{"compound": "V (110) deposited on ZnF₂ (110)", "method": "ML-r2SCAN+rVV10 with HSE06 band edges", "electron barrier [eV]": 1.3}
{"compound": "LaY2Au6", "space_group": "Immm", "system": "(105) surface", "method": "ML-RPBE", "adsorption energy of H by RPBE [eV]": -0.1}